Approximate values from a learned model.

1. monolayer BiOBr on Al(100): ML-r²SCAN+rVV10 with HSE06 band edges (remark: this method failed a lab check) n-type Schottky barrier height -0.3 eV
2. SiO<sub>5</sub>Mo (space group C2/c, No. 15): ML-HSE06 hybrid DFT estimated energy gap 3.4 eV
3. Zr5Ge3 on BAs(001): ML-r2SCAN meta-GGA interfacial energy 0.6 J m-2
4. Al<sub>3</sub>InGe<sub>2</sub>SbAs<sub>3</sub>(11-20) (space group R3m, No. 160): ML-r2SCAN meta-GGA ionization energy 5.0 eV
5. HfZnP<sub>2</sub> (space group I-42d, No. 122), Hf vacancy (VHf): ML-r²SCAN with HSE06 band edges (remark: further charges may be stable) (+1/0) level relative to the valence band maximum 0.8 eV
6. Hf<sub>3</sub>NaTe<sub>6</sub> (space group P-3m1, No. 164): ML-optB86b-vdW heat of formation -0.8 eV/atom
7. Ga<sub>2</sub>Mg<sub>3</sub>La(100) (space group Pnma, No. 62): ML-r2SCAN meta-GGA WF 3.4 eV
8. K6TeCl4 (space group Cmcm), (110) surface, from the bulk band edges: ML-HSE06 hybrid DFT ionization energy 3.6 eV
9. ordered La<sub>2</sub>Mg<sub>0.875</sub>Zn<sub>0.125</sub> (space group Pm, No. 6): ML-r2SCAN meta-GGA heat of formation -0.1 eV/atom
10. amorphous Hf82Zr15Bi3 oxide: ML-r2SCAN meta-GGA (remark: a learned potential made the glass) static dielectric constant 20
11. YSiMgO<sub>x</sub> glass (Y:Si:Mg = 61:31:8): ML-r2SCAN meta-GGA (remark: a learned potential made the glass) E<sub>form</sub> -3.5 eV/atom
12. HgCdTe<sub>2</sub>(112) [P-4m2] [zincblende (110)] with a V<sub>2</sub>C(110) [Pbcn] overlayer: ML-r²SCAN+rVV10 (remark: this method failed a lab check) separation work 2.8 J m-2
13. V<sub>2</sub>TiO<sub>7</sub> (space group R-3, No. 148): ML-r²SCAN+U ε(0) 36
14. Ni<sub>2</sub>CuTa (space group I4/mcm, No. 140): ML-r2SCAN meta-GGA heat of formation -0.2 eV/atom
15. NaCa<sub>3</sub>Te<sub>2</sub>Pt<sub>3</sub>O<sub>4</sub> (space group P-3m1, No. 164): ML-r2SCAN meta-GGA heat of formation -1.8 eV/atom
16. Nb<sub>6</sub>Rb<sub>3</sub>KSb<sub>2</sub>O<sub>22</sub> (space group C2/c, No. 15), V<sub>O</sub> migration, ion charge: -2, path: the easiest: ML-HSE06 on a learned potential's paths diffusion barrier 0.9 eV